Values estimated by a neural network for known or invented materials (not simulated directly).

We ran ML-HSE06 with spin-orbit coupling where it matters, over all directions on Cs3LiCu2Te2S in P213 (carriers: electrons) and found that its me* is 0.58 m_0.
When PbCu7W8O32 in P1, triclinic is calculated with ML-r2SCAN+U, the me* is 10.8 m_0.
We ran ML-r2SCAN meta-GGA on Rb3NiB5O10 in P-1, triclinic and found that its me* is 21.9 m_0.
We ran ML-r2SCAN meta-GGA on ErSe2O5F in P-1, triclinic and found that its me* is 1.94 m_0.
When Rb2CrH5 in P4/mmm is calculated with ML-r2SCAN meta-GGA, the me* is 1.07 m_0.
When CaAs2O2F8 in C2/m is calculated with ML-r2SCAN+rVV10, the me* is 0.81 m_0.
When Cr2Ti3GeO11 in P-1, triclinic is calculated with ML-r2SCAN+U, the me* is 3.8 m_0.
We ran ML-r2SCAN+rVV10, without spin-orbit coupling, over all directions on Mg3MnTe2S2 in P-3, trigonal and found that its me* is 1.72 m_0.
When Na5AuO2Se in P4/mmm is calculated with ML-r2SCAN meta-GGA, the me* is 0.80 m_0.
When BaCaAs2O7 in P-1 is calculated with ML-r2SCAN meta-GGA, the me* is 0.52 m_0.
When rubidium hexachloroantimonate(V) in C2/c, monoclinic is calculated with ML-r2SCAN+rVV10, the me* is 1.74 m_0.
When Zn4Fe6Ge3Si7N20 in Pm (carriers: electrons) is calculated with ML-HSE06 with spin-orbit coupling where it matters, the me* is 2.26 m_0.
When ZnSbAsO6 in P-31c, trigonal is calculated with ML-r2SCAN+U, the me* is 0.272 m_0.
We ran ML-r2SCAN+U on K3MoF7 in Cm, monoclinic and found that its me* is 14.1 m_0.
When CsRbSiSn6O13 in P-1, triclinic is calculated with ML-HSE06 with spin-orbit coupling where it matters, over all directions, the me* is 1.07 m_0.
We ran ML-r2SCAN+U on Mo4PdPb3F21 in Pmm2, orthorhombic and found that its me* is 13.4 m_0.